crystal; space group; case; functional; remark; result
BiCa2O3(OH)3; P21/m; -; ML-r2SCAN; -; ε_∞ (r2SCAN) 3.49
stannite CdCu2GeTe4; -; N replacing Te; ML-DD-RSH-CAM; further charges may be stable; ε(0/-1) − E_v 0.04 eV
P63/mmc Ti2AlC(0001) on I-4 ZnIn2Se4(100); -; -; ML-r2SCAN+rVV10; this method failed a lab check; work of separation (WoS) 2.78 J m-2
Ni6Fe5Si; C2/m; -; ML-r2SCAN; -; compression modulus 199 GPa